Values estimated by a neural network for real and hypothetical materials (not first-principles results)

Crystal & Space group & System & Method & Surface energy [J/m2] \\
\hline
Zr2S & Pnnm & (310) surface & ML-DFT-PBEsol & 1.6 \\